Estimated by a model fitted to DFT

Within surrogate r2SCAN+rVV10, cubic TaN(100) on top of LaCu2(10-10) is found to have a work of separation of 2.1 J/m².

Within surrogate r2SCAN+rVV10, tetragonal YSi2(001) on top of Pa(110) is found to have a work of separation of 3 J/m².

Within surrogate r2SCAN+rVV10, Sb2Te(0001) on top of PbTi3O7(001) (remark: this method failed a lab check: work of separation) is found to have a work of separation of 0.4 J/m².

Within surrogate r2SCAN+rVV10, Pm-3n Nb3Te(110) on Pnma Fe3C(010) is found to have a work of separation of 4.6 J/m².

Pd3S(001) on top of HfSiS(001) was studied in surrogate r2SCAN+rVV10, where its work of separation equals 1.2 J/m².

Within surrogate r2SCAN+rVV10, CuS2(100) on top of BaSiO3(001) (remark: this method failed a lab check: work of separation) is found to have a work of separation of 0.4 J/m².

Within surrogate r2SCAN+rVV10, Sb(0001) on top of Rb2TeCl6(111) (remark: this method failed a lab check: work of separation) is found to have a work of separation of 0.2 J/m².

Within surrogate r2SCAN+rVV10, NdMg2(111) on top of Au(111) is found to have a work of separation of 2.8 J/m².

Within surrogate r2SCAN+rVV10, HoRh(110) on top of Ge(110) (remark: this method failed a lab check: work of separation) is found to have a work of separation of 2.7 J/m².

Hf(0001) on top of CsCuO(100) was studied in surrogate r2SCAN+rVV10 (remark: this method failed a lab check: work of separation), where its work of separation equals 1.9 J/m².

Within surrogate r2SCAN+rVV10, Cs(110) on top of Ti3AlC(100) is found to have a work of separation of 0.7 J/m².

CdCN2(01-12) on top of CaZnF4(001) was studied in surrogate r2SCAN+rVV10, where its work of separation equals 0.6 J/m².

Within surrogate r2SCAN+rVV10, Pm-3m BaSnO3(110) on R-3m RbYS2(10-14) is found to have a work of separation of 0.8 J/m².

Pm-3m ScRh3(110) on I4/mmm TiH2(112) was studied in surrogate r2SCAN+rVV10, where its work of separation equals 3.6 J/m².

Within surrogate r2SCAN+rVV10, cubic PbTiO3(110) on top of rhombohedral LaAlO3(10-14) is found to have a work of separation of 3.2 J/m².

CaZn2P2(10-11) on top of PbS(111) was studied in surrogate r2SCAN+rVV10, where its work of separation equals 0.4 J/m².